compound	space group	functional	result
Cu4CdZnSn2S8	P-42m	ML-r2SCAN	effective mass of electrons 0.118 m_0
WPtO3	P2/c	ML-PBEsol	bulk elastic modulus 180 GPa